NdSe(100) on AlTaO4(010)
functional: ML-r²SCAN+rVV10 with HSE06 band edges
remark: this method failed a lab check; 4f levels left out
n-type SBH: 0.4 eV

CoSb on InAlAs2(001)
functional: ML-r²SCAN with HSE06 band edges
remark: this method failed a lab check
n-type SBH: 0.6 eV